Estimated by a model fitted to DFT

Compound; Functional; Remark; Result
tetragonal Tb2O2Te(101)/trigonal ZrSe2(0001) interface; ML-r2SCAN+rVV10; -; work of separation per unit area 0.59 J/m²
Cu3Au(111)/anti-rutile-type Ti2N(110); ML-r2SCAN+rVV10; this method has passed no lab check, and failed one on pairs that react; interface separation energy 3.21 J/m²
cubic InSb(110)/cubic RbCaF3(100) interface; ML-r2SCAN+rVV10; -; work of separation per unit area 0.3 J/m²
cubic TiRu(110)/cubic InAs(110) interface; ML-r2SCAN+rVV10; this method failed a lab check: work of separation; work of separation per unit area 2.52 J/m²
cubic ScAl3(110)/cubic PbS(100) interface; ML-r2SCAN+rVV10; this method failed a lab check: work of separation; work of separation per unit area 1.47 J/m²
cubic HfN(100)/tetragonal Zr5Te4(110) interface; ML-r2SCAN+rVV10; -; work of separation per unit area 1.25 J/m²
CsCl-type YbIn(100)/chalcopyrite CuAlTe2(103) interface; ML-r2SCAN+rVV10; this method failed a lab check: work of separation; work of separation per unit area 1.6 J/m²
Al(111)/C-terminated ζ-Fe2N-type W2C(110); ML-r2SCAN+rVV10; this method has passed no lab check, and failed one on pairs that react; interface separation energy 2.7 J/m²
hexagonal Nb3S4(10-10)/B2 VTc(110) interface; ML-r2SCAN+rVV10; -; work of separation per unit area 2.43 J/m²
P63/mmc Ru(10-10) on Fd-3m LiGa(100); ML-r2SCAN+rVV10; -; work of separation per unit area 3.07 J/m²
foordite SnNb2O6(001)/rhombohedral ZnGeO3(0001) interface; ML-r2SCAN+rVV10; -; work of separation per unit area 0.79 J/m²
R-3m RbLaO2(0001) on P-3m1 Er2O2Se(0001); ML-r2SCAN+rVV10; -; work of separation per unit area 0.28 J/m²